Estimates for ideal, clean interfaces

hexagonal Nb₄AlC₃(0001) grown on B2 NdHg(110) / ML-predicted r²SCAN+rVV10 / separation work: 2.7 J m⁻²